Surrogate-model predictions

According to ML-predicted HSE06, the nearest-neighbour pair of Ge occupying one Sn site and Be at an interstitial site in romarchite (SnO) has an equilibrium binding energy at mid-gap of 0.21 eV.